trigonal elemental sulfur (S) (P3121), selenium on a lattice site, in the growth environment that most promotes this defect
functional: ML-r2SCAN+rVV10 with HSE06 band edges
remark: further charges may be stable
formation energy with Fermi level in mid gap: 0.11 eV

YAgAl (P-62m)
functional: ML-r²SCAN
shear modulus: 40.1 GPa